amorphous Sm0.8Ga0.2O1.5 on 4H-SiC by ML-r2SCAN with hybrid band edges (remark: a learned potential made the glass; this method failed a lab check; 4f levels left out) -> electron tunneling barrier -0.19 eV